Estimates for ideal, clean interfaces

At the ML-r2SCAN+rVV10 level, CsBr(110) on KLaS2(10-14) shows a work of separation (WoS) of 0.38 J/m^2.
At the ML-r2SCAN+rVV10 level, BiAlO3(11-20) on SrTa2O6(100) shows a work of separation (WoS) of 2.51 J/m^2.